Machine-learning estimates, not calculations

Compound; Theory; Remark; Work of separation [J m-2]
Pm-3m LuMg(100) on Pnma Cr3C(010); ML-r²SCAN+rVV10; -; 3.84
orthorhombic Sr2Nb2O7(010) with a tetragonal PdHg(110) overlayer; ML-r²SCAN+rVV10; this method failed a lab check: work of separation; 0.47
cubic NiAl(110) with an orthorhombic YSi(111) overlayer; ML-r²SCAN+rVV10; -; 2.3
A15 Cr3Si(100) with a tetragonal NbTe4(110) overlayer; ML-r²SCAN+rVV10; -; 2.23
P63/mmc Tb(10-10) on P6/mmm HfB2(11-20); ML-r²SCAN+rVV10; -; 4.11
β-Ta2N(0001) with a trigonal ZrTe2(0001) overlayer; ML-r²SCAN+rVV10; -; 1.78
Ir(001) coating on α-MoB-type MoB(112); ML-r²SCAN+rVV10; this method has passed no lab check, and failed one on pairs that react; 5.31
Fm-3m PbTe(110) on I4/mmm Ca4Bi2O(001); ML-r²SCAN+rVV10; -; 0.49
cubic Si(100) with an orthorhombic Co2Si(001) overlayer; ML-r²SCAN+rVV10; this method failed a lab check: work of separation; 4.15
bcc Na(100) with a hexagonal MoN(10-10) overlayer; ML-r²SCAN+rVV10; -; 1.1
P-31m PbSb2O6(10-11) on I-42d CaGeN2(100); ML-r²SCAN+rVV10; -; 2.15
C15 YNi2(111) with a hexagonal Ta5N6(0001) overlayer; ML-r²SCAN+rVV10; -; 4.66
rhombohedral Bi2Te3(0001) with a cubic Li2S(111) overlayer; ML-r²SCAN+rVV10; -; 0.31
cubic Cs2SnCl6(111) with a trigonal BaMg2P2(0001) overlayer; ML-r²SCAN+rVV10; -; 0.52
Ni(111) coating on fluorite-type ThO2(110); ML-r²SCAN+rVV10; this method failed a lab check: a work of adhesion's change between two substrates; 1.3
Fm-3m TaC(100) on Pmmm KAuO2(001); ML-r²SCAN+rVV10; this method failed a lab check: work of separation; 0.33